Q: What does ML-r2SCAN+rVV10 give for amorphous HfO<sub>2</sub>–Nb<sub>2</sub>O<sub>5</sub>–BaO (54.7 mol% HfO<sub>2</sub>, 16.3 mol% Nb<sub>2</sub>O<sub>5</sub>, 29.1 mol% BaO) (remark: a learned potential made the glass)?
A: The energy of formation ΔE<sub>f</sub> is -3.4 eV/atom.

Q: What does ML-r2SCAN+rVV10 give for amorphous HfO<sub>2</sub>–SiO<sub>2</sub>–Sc<sub>2</sub>O<sub>3</sub> (62.2 mol% HfO<sub>2</sub>, 26.7 mol% SiO<sub>2</sub>, 11.1 mol% Sc<sub>2</sub>O<sub>3</sub>) (remark: a learned potential made the glass)?
A: The energy of formation ΔE<sub>f</sub> is -3.5 eV/atom.

Task: estimate the ML-r2SCAN+rVV10 result for amorphous La<sub>87</sub>P<sub>13</sub> (remark: a learned potential made the glass).
Answer: energy of formation ΔE<sub>f</sub> -0.4 eV/atom

Q: What does ML-r²SCAN give for amorphous Fe<sub>87</sub>B<sub>8</sub>W<sub>3</sub>Co<sub>2</sub> (remark: a learned potential made the glass)?
A: The energy of formation ΔE<sub>f</sub> is 0.1 eV/atom.

Task: estimate the ML-r²SCAN result for amorphous Fe<sub>77</sub>P<sub>19</sub>Si<sub>4</sub> (remark: a learned potential made the glass).
Answer: energy of formation ΔE<sub>f</sub> -0.1 eV/atom

Task: estimate the ML-r2SCAN+rVV10 result for amorphous Al<sub>2</sub>O<sub>3</sub>–HfO<sub>2</sub>–TiO<sub>2</sub>–Sc<sub>2</sub>O<sub>3</sub> (28.8 mol% Al<sub>2</sub>O<sub>3</sub>, 39.7 mol% HfO<sub>2</sub>, 23.3 mol% TiO<sub>2</sub>, 8.2 mol% Sc<sub>2</sub>O<sub>3</sub>) (remark: a learned potential made the glass).
Answer: energy of formation ΔE<sub>f</sub> -3.5 eV/atom

Q: What does ML-r2SCAN+rVV10 give for amorphous WO<sub>3</sub>–Al<sub>2</sub>O<sub>3</sub>–SnO<sub>2</sub>–Ga<sub>2</sub>O<sub>3</sub> (56.6 mol% WO<sub>3</sub>, 13.3 mol% Al<sub>2</sub>O<sub>3</sub>, 22.9 mol% SnO<sub>2</sub>, 7.2 mol% Ga<sub>2</sub>O<sub>3</sub>) (remark: a learned potential made the glass)?
A: The energy of formation ΔE<sub>f</sub> is -2.3 eV/atom.

Task: estimate the ML-r2SCAN+rVV10 result for amorphous Si53B37H10 at 2.191 g/cm³ (remark: a learned potential made the glass).
Answer: energy of formation ΔE<sub>f</sub> 0.3 eV/atom

Q: What does ML-r2SCAN+rVV10 give for amorphous Hf<sub>20</sub>O<sub>80</sub> (2.352 g/cm3) (remark: a learned potential made the glass)?
A: The energy of formation ΔE<sub>f</sub> is -3.0 eV/atom.

Q: What does ML-r2SCAN+rVV10 give for amorphous Ge21In79 (remark: a learned potential made the glass)?
A: The energy of formation ΔE<sub>f</sub> is 0.1 eV/atom.

Q: What does ML-r2SCAN+rVV10 give for amorphous SnO<sub>2</sub>-P<sub>2</sub>O<sub>5</sub> (molar ratio 90.1:9.9) (remark: a learned potential made the glass)?
A: The energy of formation ΔE<sub>f</sub> is -1.8 eV/atom.

Q: What does ML-r²SCAN give for amorphous Ta<sub>68</sub>Hf<sub>12</sub>Nb<sub>12</sub>Si<sub>8</sub> (remark: a learned potential made the glass)?
A: The energy of formation ΔE<sub>f</sub> is 0.0 eV/atom.